Surrogate-model predictions

When a Co2AlSi2(0001)/AgScSe2(0001) junction is calculated with ML-estimated r²SCAN+rVV10 (remark: this method failed a lab check: work of separation), the interface separation energy is 1.37 J/m2. We ran ML-estimated r²SCAN+rVV10 on a Cu(111)/Nb3Ge(100) junction and found that its interface separation energy is 3.3 J/m2. When a SrTiO3(100)/InGaP2(100) [zincblende (110)] junction is calculated with ML-estimated r²SCAN+rVV10, the interface separation energy is 0.76 J/m2. We ran ML-estimated r²SCAN+rVV10 on Pmmn Ag3Sn(001) on R-3m KHoS2(10-11) (remark: this method failed a lab check: work of separation) and found that its interface separation energy is 0.63 J/m2. When a RbCaF3(100)/SnO(001) junction is calculated with ML-estimated r²SCAN+rVV10, the interface separation energy is 0.18 J/m2. When a KBrO3(11-20)/NdBO3(100) junction is calculated with ML-estimated r²SCAN+rVV10, the interface separation energy is 0.89 J/m2. We ran ML-estimated r²SCAN+rVV10 on a MoP2(010)/Ge2ON2(010) junction (remark: this method failed a lab check: work of separation) and found that its interface separation energy is 2.36 J/m2. When a Li2S(111)/cubic HfO2(110) junction is calculated with ML-estimated r²SCAN+rVV10, the interface separation energy is 1.38 J/m2. We ran ML-estimated r²SCAN+rVV10 on a CaTiSiO5(100)/hexagonal CdSe(10-10) junction and found that its interface separation energy is 0.54 J/m2. We ran ML-estimated r²SCAN+rVV10 on a CdTe(110)/CuCrO2(1-102) junction and found that its interface separation energy is 0.49 J/m2. We ran ML-estimated r²SCAN+rVV10 on a Hf3Si2(110)/Co2Si(001) junction and found that its interface separation energy is 4.86 J/m2. We ran ML-estimated r²SCAN+rVV10 on Fm-3m Co2MnGe(110) on Cc Ga2Se3(010) (remark: this method failed a lab check: work of separation) and found that its interface separation energy is 1.52 J/m2.